TaMnC (P3m1)
functional: ML-r2SCAN
formation energy: -0.34 eV/atom